However they are worded, all statements below give machine-learned estimates of the named method's results, not calculations or measurements. Some random noise has been added.

The estimated HSE06 result for the defect-pair binding energy of the La-on-Ge substitution and the Ca-on-Ge substitution on neighbouring sites in SiGe (remark: all defects neutral) is 1.70 eV.
For C at a site normally held by Ge with an interstitial W atom as its nearest neighbour in germanium (remark: all defects neutral), estimated HSE06 gives the pairwise binding energy as 2.0 eV.
The neutral-pair binding energy (positive when the pair is more stable than its separate neutral parts) obtained with estimated HSE06 for one Cr atom in place of a host Si atom and a single S interstitial on neighbouring sites in SiGe (F-43m) is about 1.6 eV.
The estimated HSE06 prediction for the defect-pair binding energy (all species neutral, positive for attraction) of a complex of Sr on the Si sublattice and vanadium on the Ge sublattice at nearest-neighbour separation in SiGe (F-43m) is about 2.5 eV.
The short answer is that the estimated HSE06 pair binding energy (neutral charge states, negative if unbound) for Fe substituting for Ge next to Ag at an interstitial site in germanium is about 1.2 eV.
Evaluating the full dissociation energy (cost of separating the cluster into a vacancy and individual dopants, all neutral) for a complex of one vacancy and one Zn and two As on adjoining lattice sites in Si with estimated HSE06 gives 5.3 eV.
Entry for a dopant-vacancy complex of composition Sn3NV in germanium: estimated HSE06 full dissociation energy (cost of separating the cluster into a vacancy and individual dopants, all neutral) = about 3.0 eV.
Question: For substitutional Sb on the Ge site directly beside one Cu atom in an interstitial position in Ge (Fd-3m), what is the defect binding energy (pair and separate parts all uncharged, positive means bound) in estimated HSE06? Answer: 0.4 eV.
Here the attachment energy (one extra neutral interstitial joining a neutral cluster, positive if bound) for the complex formed when an interstitial C atom joins the Sn2V cluster in Si is given by estimated HSE06 as 5.3 eV.
For the stepwise interstitial binding energy of the complex formed when an interstitial Pt atom joins a vacancy with two C on neighbouring lattice sites in Ge (Fd-3m) (remark: all defects neutral), estimated HSE06 yields 4.1 eV.
We consider one Pt atom in an interstitial position added to a vacancy whose nearest neighbours include two As in germanium (remark: all defects neutral), for which the estimated HSE06 binding energy of the added interstitial is 3.4 eV.
The pair dissociation energy (energy needed to split the neutral pair into isolated neutral defects) that estimated HSE06 assigns to As substituting for Si as a nearest neighbour of a single Cu atom replacing Si in SiGe (F-43m) is about 1.4 eV.
